Estimates from a network trained on simulations for materials that may not exist (not calculations)

Ag2Mn(AsO4)2 (P-1) / ML-r2SCAN+U shifted to the HSE06 gap / Δn at 589 nm: 0.12